crystal; symmetry; case; theory; remark; result
amorphous Si-Ti-La-O (cation ratio Si:Ti:La = 63:27:10); -; -; an ML model of a learned potential; -; density 2.98 g/cm³
YbIn2Mo; Cmcm, #63; -; ML-r²SCAN; -; resistivity at 300 K 44.2 μΩ cm
a-AlON (43.9 at.% Al, 36.4 at.% O and 19.6 at.% N); -; -; ML-r²SCAN with HSE06's shift; "a learned potential made the glass; this method failed a lab check"; estimated Tauc gap 4.39 eV
ZnS(110) covered by RhTe2; -; -; ML-r²SCAN with HSE06 band edges; this method failed a lab check; electron barrier 2.00 eV
Ca23Zr4VO32(021) surface; Cmmm, #65; -; an ML model of the study of adsorption in HSE06+D4 (starting from r²SCAN's structures); -; adsorption energy of F by HSE06+D4 -1.97 eV
Ta2Ge4Te3Se5(102) surface; P43212, #96; -; ML-r²SCAN; -; ionization potential 4.89 eV
interface between Hf3V and HfSiO4, with 7 O/nm² at the interface; -; -; ML-r²SCAN; a learned potential made the glass; unrelaxed work of separation 2.10 J/m²
SrLiCdGeP3; I-42d, #122; -; ML-r²SCAN; -; mean linear thermal expansion at 300 K 15.0 ppm/K
SrHf0.5Ti0.5O3/YSc0.5In0.5O3 heterostructure, (001) orientation, at the in-plane lattice constant of La0.5Y0.5ScO3; -; -; an ML model of a dielectric-dependent hybrid with spin–orbit coupling; this method failed a lab check; hole barrier from the first layer into the second -0.07 eV
Cs3CuCl5; P-1; (10-1) surface; ML-r²SCAN; -; ionization potential 5.38 eV
CsBC4N4; I41/a, #88; vacant carbon site; ML-DD-RSH-CAM; further charges may be stable; transition level above valence band (+1/0) 4.12 eV
LuTe3 homobilayer; -; -; ML-r²SCAN+rVV10; this method failed a lab check; work of separation 0.391 J/m²
Mg4AgGa2; R3m, #160; -; ML-r²SCAN; -; formation energy -0.11 eV/atom
Sr5Ge2N6; C2/c, #15; lanthanum-for-strontium substitution; ML-r²SCAN with HSE06 band edges; further charges may be stable; transition level above valence band (+1/0) 2.53 eV
Cs2K3RbIn6Sb24; P2, #3; -; ML-r²SCAN+rVV10; -; hole mass 0.65 m_e
AlAg11Hg2TeO4(001) surface; Pm, #6; -; ML-r²SCAN; -; surface energy 0.51 J/m2